Properties predicted by machine learning for known or invented materials (not first-principles results):

crystal  space group  method  result
Ba2FeAl3O8  P21  ML-r²SCAN  ferromagnetic stabilization energy relative to the lowest competing magnetic order -11 meV per magnetic atom
As2S3  Pnma, no. 62  ML-r²SCAN+rVV10 and r²SCAN  hole polaron effective mass 1.44 m0